## Pd3Ga7 (space group Im-3m)
ML-r2SCAN results
lowest plasmon energy: 14.4 eV

## Y2Mg5Au12 (space group R-3m)
ML-r2SCAN results
intensity reflection coefficient at 650 nm: 74.3 %

## Cs3Hg2Cl2F5 (space group I4/mmm)
ML-r2SCAN results
energy offset between the first and second valence bands: 0.004 eV

## Fe4NiCu3O12 (space group Im-3, #204)
ML-r²SCAN+U results
average volume per atom: 9.57 Å³ per atom